ML estimates for real and hypothetical materials:

A (101)-oriented surface of La7In9Ni2Rh2 (space group No. 123) was studied in ML-r2SCAN, where its work function equals 3.2 eV.